These calculated values have been blurred a little, so none is exact

{"formula": "silicon", "case": "Ge on Si's site next to Ge on Si's site", "xc": "approximate HSE06", "stabilization energy of the pair in Ge_Si(0) + Ge_Si(0) → Ge_Si–Ge_Si(0) [eV]": 0.5}
{"formula": "4H-SiC", "sg": "P63mc", "case": "B_C substitutional defect next to an empty Si lattice site", "xc": "approximate HSE06", "remark": "B_C–v_Si(0) can rearrange into a lower defect; B_C–v_Si can rearrange into a lower defect; v_Si can rearrange into a lower defect", "binding energy (positive if they attract) (between neutral defects) [eV]": 2}